Rough figures, taken from calculations and perturbed at random.

The migration barrier (in all three dimensions) for diffusion of Ta-site Ag via Ta vacancies in bcc Ta, according to approximate r2SCAN meta-GGA, is about 1.1 eV.
Property: migration barrier (along [0 1 0]); system: interstitial Cu diffusion in orthorhombic YF₃ (q=+2, unpaired electrons: 1); approximate r2SCAN meta-GGA value: about 2.20 eV.
The approximate HSE06 hybrid DFT number for the migration barrier (within the (0 0 1) plane) of diffusion of O-site C via O vacancies in hexagonal La₂O₃ (q=0) is 0.86 eV.
Note on interstitial Ag diffusion in hexagonal BN (q=+1): migration barrier (within the (0 0 1) plane) with approximate HSE06 hybrid DFT is about 0.2 eV.
Density functional theory with approximate HSE06 hybrid DFT puts the migration barrier (in all three dimensions) for As migration by the interstitial mechanism in In2O3 (Ia-3, bixbyite, charge +5) (remark: r2SCAN's barrier changed by -0.31 eV from the smaller supercell to the larger, so it may not be converged in the cell's size; In r2SCAN a form with the displaced host atom further from the guest, or the host further rearranged, lies up to 0.2 eV below the lowest compact form) at 1.3 eV.
For interstitial H diffusion in 4H-SiC (q=+1), the migration barrier (within the (0 0 1) plane) expected from approximate r2SCAN meta-GGA is 0.08 eV.
Density functional theory with approximate r2SCAN meta-GGA puts the migration barrier (in all three dimensions) for interstitial Pt diffusion in rhombohedral LaAlO₃ (q=0) at about 1.42 eV.
Entry for Ni migration by the vacancy mechanism in TaN (P-6m2, WC-type, on Ta's site, paired with a vacancy of Ta): approximate r2SCAN meta-GGA migration barrier (within the (0 0 1) plane) = 2.2 eV.
In the approximate r2SCAN meta-GGA description of interstitial H diffusion in 4H-SiC (q=-1), the migration barrier (within the (0 0 1) plane) is 2.25 eV.
System: interstitial Al diffusion in anatase TiO₂ (q=+3); functional: approximate r2SCAN meta-GGA; migration barrier (in all three dimensions): 0.83 eV.
Approximate r2SCAN meta-GGA | interstitial Mg diffusion in bulk 2H-MoS₂ (q=+2) | migration barrier (within the (0 0 1) plane) | 1.34 eV
This section concerns interstitial Co diffusion in GaP (q=0, unpaired electrons: 1) (remark: The search reached its limit of time before it had tried every likely hop, so a lower path is likelier than usual), whose migration barrier (in all three dimensions) in approximate r2SCAN meta-GGA is about 0.5 eV.
